Surrogate-model predictions

[ML-estimated r2SCAN+rVV10] VRh3(110) [Pm-3m]/gallium antimonide (110) [F-43m] (remark: this method failed a lab check: work of separation): work of separation W_sep = 2.87 J/m^2
[ML-estimated r2SCAN+rVV10] Ni5Ge3(110) [C2]/Y3Ge4(001) [Cmcm]: work of separation W_sep = 2.55 J/m^2
[ML-estimated r2SCAN+rVV10] lanthanum antimonide (100) [Fm-3m]/Mg2NF(001) [I41/amd] (remark: this method failed a lab check: work of separation): work of separation W_sep = 0.7 J/m^2
[ML-estimated r2SCAN+rVV10] copper(111) on an α-cristobalite-type silica(001) substrate (remark: this method failed a lab check: a work of adhesion's change between two substrates): work of separation W_sep = 1.51 J/m^2
[ML-estimated r2SCAN+rVV10] Ti3Ge(110) [I-4]/aluminum nitride (10-10) [P63mc] (remark: this method failed a lab check: work of separation): work of separation W_sep = 2.68 J/m^2
[ML-estimated r2SCAN+rVV10] cesium hexachlorostannate (100) [Fm-3m]/K3OI(100) [Pm-3m]: work of separation W_sep = 0.46 J/m^2
[ML-estimated r2SCAN+rVV10] praseodymium dihydride (110) [Fm-3m]/Ir2Si(001) [Pnma]: work of separation W_sep = 3.2 J/m^2
[ML-estimated r2SCAN+rVV10] Hf3Al3C5(0001) [P63/mmc]/ditantalum boride (101) [I4/mcm]: work of separation W_sep = 3.83 J/m^2
[ML-estimated r2SCAN+rVV10] P21 Te2O5(100) on Fdd2 PtF4(010): work of separation W_sep = 0.91 J/m^2
[ML-estimated r2SCAN+rVV10] HfPdSn(110) [F-43m]/boron phosphide (110) [F-43m]: work of separation W_sep = 2.45 J/m^2
[ML-estimated r2SCAN+rVV10] Ta3B2(110) [P4/mbm]/magnesium fluoride (110) [P42/mnm] (remark: this method failed a lab check: work of separation): work of separation W_sep = 0.94 J/m^2
[ML-estimated r2SCAN+rVV10] tungsten carbide (10-10) [P-6m2]/barium titanate (010) [Amm2] (remark: this method failed a lab check: work of separation): work of separation W_sep = 1.26 J/m^2
[ML-estimated r2SCAN+rVV10] Fm-3m NiSi2(110) on Fdd2 Ag2O3(010) (remark: this method failed a lab check: work of separation): work of separation W_sep = 6.65 J/m^2
[ML-estimated r2SCAN+rVV10] tungsten diboride (0001) [P63/mmc]/LuMg(111) [Pm-3m]: work of separation W_sep = 3.78 J/m^2
[ML-estimated r2SCAN+rVV10] Pd2B(101) [Pnnm]/copper(I) bromide (110) [F-43m] (remark: this method failed a lab check: work of separation): work of separation W_sep = 0.99 J/m^2
[ML-estimated r2SCAN+rVV10] lanthanum monotelluride (100) [Fm-3m]/dihafnium silicide (001) [I4/mcm]: work of separation W_sep = 1.81 J/m^2
[ML-estimated r2SCAN+rVV10] P4/mmm SrNb4O6(001) on Pnma CsPbBr3(010) (remark: this method failed a lab check: work of separation): work of separation W_sep = 0.96 J/m^2
[ML-estimated r2SCAN+rVV10] P63/mmc TiSe(10-10) on P4132 Ta3Al2C(100): work of separation W_sep = 2.67 J/m^2
[ML-estimated r2SCAN+rVV10] BaNb4O6(100) [P4/mmm]/SrP(10-10) [P-62m] (remark: this method failed a lab check: work of separation): work of separation W_sep = 2.3 J/m^2
[ML-estimated r2SCAN+rVV10] gallium phosphide (100) [F-43m]/rubidium fluoride (100) [Fm-3m]: work of separation W_sep = 0.56 J/m^2
[ML-estimated r2SCAN+rVV10] P21212 Pd7Se4(100) on Cmcm ZrGe2(010): work of separation W_sep = 2.95 J/m^2
[ML-estimated r2SCAN+rVV10] P3121 Se(10-10) on R-3m RbTmS2(10-11): work of separation W_sep = 0.37 J/m^2
[ML-estimated r2SCAN+rVV10] I4/mcm Fe2B(001) on Fm-3m MgS(100) (remark: this method failed a lab check: work of separation): work of separation W_sep = 1.56 J/m^2
[ML-estimated r2SCAN+rVV10] thorium monophosphide (100) [Fm-3m]/platinum(110) [Fm-3m]: work of separation W_sep = 4.42 J/m^2